Estimates for ideal, clean interfaces

- Cmcm Ca3VN3(010) on R-3 ZnTiO3(0001): estimated r2SCAN+rVV10 work of separation 2.04 J/m²
- La₂O₂S(01-11) deposited on AgLaOS(001): estimated r2SCAN+rVV10 work of separation 1.07 J/m²
- Fe(110) bonded to LaAlO₃(10−14): estimated r2SCAN+rVV10 (remark: this method failed a lab check: a work of adhesion's change between two substrates) work of separation 1.5 J/m²
- CoSi₂(110) deposited on TeO₃(01-12): estimated r2SCAN+rVV10 (remark: this method failed a lab check: work of separation) work of separation 4.36 J/m²
- P63/mmc NiAs(10-11) on P-62m TaN(11-20): estimated r2SCAN+rVV10 work of separation 1.68 J/m²
- FeCo(110) deposited on RbSmSe₂(10-14): estimated r2SCAN+rVV10 (remark: this method failed a lab check: work of separation) work of separation 1.38 J/m²
- Fm-3m Cu(110) on Fm-3m LiF(100): estimated r2SCAN+rVV10 (remark: this method failed a lab check: work of separation) work of separation 0.46 J/m²
- Pm-3m TmTl(111) on P6/mmm TaB2(10-12): estimated r2SCAN+rVV10 work of separation 2.98 J/m²